Estimated by a model fitted to DFT

compound & method & remark & result \\
\hline
orthorhombic Sb2S3(100)/trigonal Si3N4(10-10) & ML-estimated r2SCAN+rVV10 & - & separation work 1.14 J m-2 \\
orthorhombic BiInO3(100)/antifluorite K2Te(110) & ML-estimated r2SCAN+rVV10 & - & separation work 0.85 J m-2 \\
I4/mmm Pt2Si(100) on C2/c Li3TaO4(001) & ML-estimated r2SCAN+rVV10 & this method failed a lab check: work of separation & separation work 0.91 J m-2 \\
hexagonal Y5Ge3(0001)/fcc Au(111) & ML-estimated r2SCAN+rVV10 & - & separation work 3.13 J m-2 \\
Fm-3m Ni(110) on Pnma Sb2Se3(100) & ML-estimated r2SCAN+rVV10 & this method failed a lab check: work of separation & separation work 2.08 J m-2 \\
P63/mmc Cr2AlC(0001) on R3m MoS2(0001) & ML-estimated r2SCAN+rVV10 & this method failed a lab check: work of separation & separation work 1.87 J m-2 \\
P63/mmc Ta4AlC3(0001) on Fm-3m Cu(110) & ML-estimated r2SCAN+rVV10 & - & separation work 3.86 J m-2 \\
Ir(001) on Co-ended CoSi(111) (FeSi structure) & ML-estimated r2SCAN+rVV10 & this method has passed no lab check, and failed one on pairs that react & ideal work of separation (W_sep) 4.79 J m-2 \\
Co(0001) on Al-ended Nb2AlC(0001) (211 MAX structure) & ML-estimated r2SCAN+rVV10 & this method has passed no lab check, and failed one on pairs that react & ideal work of separation (W_sep) 3.96 J m-2 \\
I4/mcm Nb5Si3(101) on C2/m Hf2Te(100) & ML-estimated r2SCAN+rVV10 & - & separation work 2.73 J m-2 \\
cubic ScB12(110)/hexagonal Cr2AlC(0001) & ML-estimated r2SCAN+rVV10 & - & separation work 5.14 J m-2 \\
diamond-type C(110)–Cd(0001) interface & ML-estimated r2SCAN+rVV10 & this method failed its lab check & ideal work of separation (W_sep) 1.56 J m-2 \\
rutile IrO2(110)/trigonal Ta2C(0001) & ML-estimated r2SCAN+rVV10 & - & separation work 5.02 J m-2 \\
tetragonal CoPt(101)/pyrite-type RuTe2(111) & ML-estimated r2SCAN+rVV10 & this method failed a lab check: work of separation & separation work 1.97 J m-2 \\
trigonal ZrTe2(0001)/triclinic Bi4O7(010) & ML-estimated r2SCAN+rVV10 & this method failed a lab check: work of separation & separation work 0.26 J m-2 \\
Pm-3m ScPt3(100) on Fm-3m PbS(100) & ML-estimated r2SCAN+rVV10 & this method failed a lab check: work of separation & separation work 1.87 J m-2 \\
fcc Ni(100)/spinel ZnAl2S4(100) & ML-estimated r2SCAN+rVV10 & this method failed a lab check: work of separation & separation work 2.58 J m-2 \\
R-3c Ni3C(10-14) on Fm-3m CaTe(100) & ML-estimated r2SCAN+rVV10 & this method failed a lab check: work of separation & separation work 1.64 J m-2 \\
WC-type MoP(10-11)/hexagonal MoSe2(0001) & ML-estimated r2SCAN+rVV10 & this method failed a lab check: work of separation & separation work 0.93 J m-2 \\
Fm-3m CaF2(110) on P21/c Ba2TiO4(10-1) & ML-estimated r2SCAN+rVV10 & - & separation work 0.97 J m-2 \\
orthorhombic TiGe2(010)/cubic InAs(100) & ML-estimated r2SCAN+rVV10 & this method failed a lab check: work of separation & separation work 1.56 J m-2 \\
tetragonal AgLaOS(001)/hexagonal MnTe(10-10) & ML-estimated r2SCAN+rVV10 & - & separation work 0.72 J m-2 \\
fcc Cu(111)/orthorhombic AlGaN2(100) [wurtzite (11-20)] & ML-estimated r2SCAN+rVV10 & this method failed a lab check: work of separation & separation work 1.79 J m-2 \\
Fd-3m Ge(110) on Pnma GdScO3(001) & ML-estimated r2SCAN+rVV10 & - & separation work 1.5 J m-2 \\
Mo2C(101)–Ru(0001) interface & ML-estimated r2SCAN+rVV10 & this method has passed no lab check, and failed one on pairs that react & ideal work of separation (W_sep) 4.56 J m-2 \\
Fm-3m Al(111) on P4/mmm FePd(101) & ML-estimated r2SCAN+rVV10 & - & separation work 3.32 J m-2 \\
δ-Ni2Si(001)/pyrochlore Bi2Ru2O7(110) & ML-estimated r2SCAN+rVV10 & - & separation work 3.26 J m-2 \\
orthorhombic BiF3(010)/monoclinic Bi2O3(010) & ML-estimated r2SCAN+rVV10 & - & separation work 0.38 J m-2 \\
tetragonal MoSi2(101)/tetragonal AuI(001) & ML-estimated r2SCAN+rVV10 & this method failed a lab check: work of separation & separation work 0.67 J m-2 \\
tetragonal Zr5Te4(100)/monoclinic ZrTe3(10-1) & ML-estimated r2SCAN+rVV10 & - & separation work 0.83 J m-2 \\
CsCl-type TbZn(100)/δ-Ni2Si(001) & ML-estimated r2SCAN+rVV10 & - & separation work 3.76 J m-2 \\
hexagonal V2AlC(10-10)/tetragonal SnO2(100) & ML-estimated r2SCAN+rVV10 & this method failed a lab check: work of separation & separation work 1.75 J m-2 \\